Estimates, from a fitted model

ML-estimated melting temperature [K]:
Rh7N3 1600
TaBr2N (space group Pnma) 850
Re0.75Zr0.25Br2.87 650
EuSn 1500
TlAg2F3 650
CrGePd 1200
Na4Ca3Hf2N6 1600
Br3N 250